amorphous Si25Ge50Te25 by ML-DFT (r2SCAN) (remark: a learned potential made the glass) -> ε(0) 20.2
Ba₃Tb₄LuInO₁₂ (P2₁/c) by ML-DFT (r2SCAN) -> r2SCAN-BTE orientationally averaged lattice thermal conductivity at 300 K in the isotopically pure limit 2.26 W m-1 K-1
Li₂CaSn₂Se₆ (I4̄2m) by ML-DFT (r2SCAN) -> formation energy -1.03 eV atom⁻¹
film of AuSn on AlN (0001̄) by ML-DFT (r2SCAN) -> γ_int 1.76 J m⁻²